# Predictions of a model fitted to DFT for materials that may not exist

With ML-r²SCAN, we obtain for CuTaVO6 [P42nm] an estimated lowest direct bandgap including spin-orbit interaction of 0.84 eV.
With ML-r²SCAN+rVV10, we obtain for CsRb2BiCl6 [C2/c] an estimated lowest direct bandgap including spin-orbit interaction of 3.30 eV.
Calculations on Ba4SnO6 [Cc] with ML-HSE06 yield an estimated lowest direct bandgap including spin-orbit interaction of 4.30 eV.
With ML-HSE06, we obtain for Cs2Tl3PoAu3Br10 [P4/mmm] an estimated lowest direct bandgap including spin-orbit interaction of 1.76 eV.
With ML-r²SCAN+rVV10, we obtain for Zr3TlHg3Bi5Se14 [C2/c] an estimated lowest direct bandgap including spin-orbit interaction of 0.80 eV.
With ML-HSE06, we obtain for Bi2Si2O7 [C2/m] an estimated lowest direct bandgap including spin-orbit interaction of 3.08 eV.
Calculations on Li2TlFeO4 [I-42m] with ML-r²SCAN yield an estimated lowest direct bandgap including spin-orbit interaction of 1.42 eV.
With ML-r²SCAN+rVV10, we obtain for Cs2LiBSeCl9 [I4/mmm] an estimated lowest direct bandgap including spin-orbit interaction of 1.82 eV.
With ML-r²SCAN, we obtain for Ra2TeO5 [Pnma] an estimated lowest direct bandgap including spin-orbit interaction of 2.94 eV.
Calculations on NaSbWO6 [P-31c] with ML-HSE06 yield an estimated lowest direct bandgap including spin-orbit interaction of 3.95 eV.
With ML-r²SCAN+rVV10, we obtain for Sr3Li8SiP6 [R-3m] an estimated lowest direct bandgap including spin-orbit interaction of 1.08 eV.
Calculations on Fr2Bi2Tl2O7 [P3] with ML-r²SCAN yield an estimated lowest direct bandgap including spin-orbit interaction of 1.94 eV.
With ML-HSE06, we obtain for Sr3Sb2O [Pbam] an estimated lowest direct bandgap including spin-orbit interaction of 0.95 eV.
With ML-HSE06, we obtain for Rb2IF [P4/nmm] an estimated lowest direct bandgap including spin-orbit interaction of 4.76 eV.
With ML-r²SCAN+rVV10, we obtain for Cs3TlW2S8 [Pc] an estimated lowest direct bandgap including spin-orbit interaction of 2.17 eV.
Calculations on Cs2TaSCl5 [I4mm] with ML-HSE06 yield an estimated lowest direct bandgap including spin-orbit interaction of 3.38 eV.